crystal & theory & remark & electron barrier [eV] \\
\hline
NbN(100)/1L BiOCl contact & ML-r²SCAN+rVV10 with HSE06 band edges & this method failed a lab check & -0.64 \\